Neural-network predictions (not first-principles results)

Q: What does ML-r2SCAN with HSE06 band edges give for HfAl<sub>3</sub> in contact with α-Ga<sub>2</sub>O<sub>3</sub>(11-20) (remark: this method failed a lab check)?
A: The n-type Schottky barrier height is 0.01 eV.

Q: What does ML-r2SCAN give for an orthorhombic ZrSn<sub>2</sub>O<sub>6</sub>(001) slab (space group Pbcn)?
A: The ionization potential (IP) is 7.15 eV.